Mg3FeGe2O8 [Pmc21] / ML-r2SCAN+U, with HSE06's ε∞ / static εr: 7.8
K3Mg2CdF9 [P-3m1] / ML-r²SCAN / hole effective mass mh*: 4.5 m0
amorphous Hf0.9Ti0.1O2 on monolayer WS2 / ML-r2SCAN with hybrid band edges (remark: a learned potential made the glass; this method failed a lab check) / conduction band offset (barrier for electrons): 1.52 eV
Rb6SrCd3Cl14 [Amm2] / ML-r2SCAN+rVV10 / formation energy per atom: -2.06 eV atom⁻¹
LaxY1−xScO3 (x = 0.5)/SrSnO3 heterojunction, pseudomorphic on LaGaO3(001) / an ML model of a dielectric-dependent hybrid+SOC (remark: this method failed a lab check) / ΔEc (second layer relative to the first layer): -2.47 eV
SrP8O16 [P-1] / ML-r2SCAN+U / electron effective mass: 4.3 m0
RbSrLaTi2TcO9 [P3m1] / ML-r2SCAN+U / estimated band gap: 1.08 eV
In0.1875Al0.8125As0.625Sb0.375/InxGa1−xAs (x = 0.5) heterojunction, pseudomorphic on InAs(001) / ML-HSE06+SOC (remark: this method failed a lab check) / ΔEv (first layer relative to the second layer): -0.11 eV
CaF2 (101) surface [P4_2/mnm] / ML-r2SCAN+rVV10 / surface formation energy: 0.67 J/m^2
Ca2MgSe3 [Immm] / ML-r²SCAN / hole effective mass mh*: 0.79 m0
FrBrCl [C2/m] / ML-r2SCAN+rVV10 / estimated band gap: 2.66 eV
BeRe/a-Al2O3 gate stack / ML-r²SCAN (remark: a learned potential made the glass; this method failed a lab check) / gate electrode EWF: 3.92 eV
HfInGa2 [P4/mbm] / ML-r²SCAN (remark: without LO-TO splitting) / top zone-centre optical mode: 214 1/cm
Zn2CoP3O9F3 (10-1) surface [P1] / ML-r²SCAN / surface formation energy: 0.50 J/m^2
Ge3SiO8 [P3221], interstitial C, in the growth that favours it most / ML-r2SCAN with HSE06 band edges (remark: further charges may be stable) / energy of defect formation with the Fermi level at the gap centre: 3.54 eV
non-crystalline zirconium hafnium silicon tantalum oxynitride (Zr0.47Hf0.27Si0.15Ta0.11O0.44N1.077) / ML-r2SCAN+rVV10 (remark: a learned potential made the glass) / per-atom formation energy: -2.11 eV atom⁻¹
Fe6TeO12 (0001) surface [R-3], from the bulk band edges / ML-r²SCAN / ionisation energy: 7.13 eV
NaLiSrS2 [P3m1] / ML-r2SCAN+rVV10 / r2SCAN-BTE orientationally averaged lattice thermal conductivity at room temperature in the isotopically pure limit: 3.9 W/mK
monolayer GeS on Pd(110) / ML-r2SCAN+rVV10 with HSE06 band edges (remark: this method failed a lab check) / n-type Schottky barrier: 1.14 eV
SmRuSi (110) surface [P4/nmm] / ML-r²SCAN / E_vac − EF: 3.53 eV
W in contact with 4H-SiC(0001) / ML-r2SCAN with HSE06 band edges (remark: this method failed a lab check) / n-type Schottky barrier: 1.24 eV
Cs2NaLiS2 [P4/nnc] / ML-r²SCAN / shear modulus G: 11.9 GPa
non-crystalline Nb0.53S0.38Te0.09 / ML-r2SCAN+rVV10 (remark: a learned potential made the glass) / density: 6.28 g/cm³
AgBiZnCl6 [I4/mmm] / ML-r²SCAN / hole effective mass mh*: 2.04 m0
CdS [P63mc], N on S's site / ML-r2SCAN+rVV10 with HSE06 band edges (remark: further charges may be stable) / (0/-) defect level above the top of the valence band: 0.64 eV
I4/mcm CuAl2(211) on R-3c Ga2O3(01-12) / ML-r2SCAN+rVV10 (remark: this method failed a lab check) / work of separation W_sep: 2.03 J/m^2
LuV2InSe11 [C2/c] / ML-r2SCAN+rVV10 / hole effective mass mh*: 3.6 m0
AgIn2PS2 [I-4m2] / ML-r2SCAN+rVV10 / hole effective mass mh*: 0.83 m0
Ca3MgTa2Ge3N10 [P2_1/c] / ML-r²SCAN / high-frequency dielectric constant: 5.93
β-Al0.75Ga1.25O3/β-AlGaO3 on β-Ga2O3(010) / an ML model of a dielectric-dependent hybrid+SOC (remark: this method failed a lab check) / ΔEv (first layer relative to the second layer): 0.03 eV
Y(0001) on NbN(001) (rock salt structure) / ML-r2SCAN+rVV10 (remark: this method failed a lab check) / work of separation W_sep: 2.60 J/m^2
Sr3Pd2Au3 (111) surface [P4/mmm] / ML-r²SCAN / surface formation energy: 0.64 J/m^2